Pm-3m Ti3AlC(110) on I-42d CuAlTe2(110)
functional: ML-r²SCAN+rVV10 with HSE06 band edges
remark: this method failed a lab check
n-type Schottky barrier height: 1.23 eV

Ta (110) contact on KHgF<sub>3</sub> (100)
functional: ML-r²SCAN+rVV10 with HSE06 band edges
remark: this method failed a lab check
n-type Schottky barrier height: -0.23 eV

HoTl (100) contact on Cu<sub>2</sub>MgSiS<sub>4</sub> (110)
functional: ML-r²SCAN+rVV10 with HSE06 band edges
remark: this method failed a lab check; 4f levels left out
n-type Schottky barrier height: 1.21 eV

CoSi<sub>2</sub> (110) contact on Sb<sub>2</sub>S<sub>3</sub> (100)
functional: ML-r²SCAN+rVV10 with HSE06 band edges
remark: this method failed a lab check
n-type Schottky barrier height: 0.83 eV

Y<sub>2</sub>C (0001) contact on MgB<sub>7</sub> (011)
functional: ML-r²SCAN+rVV10 with HSE06 band edges
remark: this method failed a lab check
n-type Schottky barrier height: 0.97 eV

I41/amd Mo2N(001) on P-1 HfZrO4(001) [baddeleyite (001)], fit 2
functional: ML-r²SCAN+rVV10 with HSE06 band edges
remark: this method failed a lab check
n-type Schottky barrier height: 1.31 eV

Au (111) contact on Cs<sub>2</sub>TeCl<sub>6</sub> (100)
functional: ML-r²SCAN+rVV10 with HSE06 band edges
remark: this method failed a lab check
n-type Schottky barrier height: 1.75 eV

W<sub>2</sub>C (101) contact on KTbS<sub>2</sub> (0001)
functional: ML-r²SCAN+rVV10 with HSE06 band edges
remark: this method failed a lab check; 4f levels left out
n-type Schottky barrier height: 1.76 eV

PrMg (110) contact on RuSi (100)
functional: ML-r²SCAN+rVV10 with HSE06 band edges
remark: this method failed a lab check; 4f levels left out
n-type Schottky barrier height: 0.42 eV

P4/mmm BaNb4O6(001) on P4/nmm LaCuOSe(101)
functional: ML-r²SCAN+rVV10 with HSE06 band edges
remark: this method failed a lab check
n-type Schottky barrier height: 1.28 eV

Cmc21 WP2(010) on Fd-3m C(110), fit 3
functional: ML-r²SCAN+rVV10 with HSE06 band edges
remark: this method failed a lab check
n-type Schottky barrier height: 4.13 eV

ZrRu (110) contact on NaCl (100)
functional: ML-r²SCAN+rVV10 with HSE06 band edges
remark: this method failed a lab check
n-type Schottky barrier height: 1.48 eV

ZrIr<sub>3</sub> (111) contact on CeO<sub>2</sub> (111)
functional: ML-r²SCAN+rVV10 with HSE06 band edges
remark: this method failed a lab check
n-type Schottky barrier height: 0.80 eV

Ir<sub>2</sub>Si (001) contact on InN (10-10)
functional: ML-r²SCAN+rVV10 with HSE06 band edges
remark: this method failed a lab check
n-type Schottky barrier height: -0.69 eV

Y<sub>4</sub>C<sub>5</sub> (010) contact on ZrGeTe<sub>4</sub> (010)
functional: ML-r²SCAN+rVV10 with HSE06 band edges
remark: this method failed a lab check
n-type Schottky barrier height: 0.23 eV

Fm-3m Au(100) on F-43m AlP(110)
functional: ML-r²SCAN+rVV10 with HSE06 band edges
remark: this method failed a lab check
n-type Schottky barrier height: 0.93 eV

PdAs<sub>2</sub> (100) contact on CsBr (100)
functional: ML-r²SCAN+rVV10 with HSE06 band edges
remark: this method failed a lab check
n-type Schottky barrier height: 3.34 eV

Cr (110) contact on Ge<sub>2</sub>As<sub>2</sub>Te<sub>5</sub> (0001)
functional: ML-r²SCAN+rVV10 with HSE06 band edges
remark: this method failed a lab check
n-type Schottky barrier height: -0.05 eV

Ta<sub>5</sub>Si<sub>3</sub> (110) contact on Ba<sub>2</sub>ZnO<sub>3</sub> (001)
functional: ML-r²SCAN+rVV10 with HSE06 band edges
remark: this method failed a lab check
n-type Schottky barrier height: 0.77 eV

Hf (0001) contact on PrScO<sub>3</sub> (101), fit 3
functional: ML-r²SCAN+rVV10 with HSE06 band edges
remark: this method failed a lab check; 4f levels left out
n-type Schottky barrier height: 1.65 eV

BaPd (010) contact on Bi<sub>2</sub>Se<sub>3</sub> (0001), fit 2
functional: ML-r²SCAN+rVV10 with HSE06 band edges
remark: this method failed a lab check
n-type Schottky barrier height: -0.84 eV

NiSi (111) contact on B<sub>6</sub>As (10-11)
functional: ML-r²SCAN+rVV10 with HSE06 band edges
remark: this method failed a lab check
n-type Schottky barrier height: 1.70 eV

Im-3m Na(110) on P3121 BaZnO2(0001)
functional: ML-r²SCAN+rVV10 with HSE06 band edges
remark: this method failed a lab check
n-type Schottky barrier height: 0.65 eV

Hf<sub>2</sub>Si (001) contact on ferroelectric orthorhombic ZrO<sub>2</sub> (110)
functional: ML-r²SCAN+rVV10 with HSE06 band edges
remark: this method failed a lab check
n-type Schottky barrier height: 1.03 eV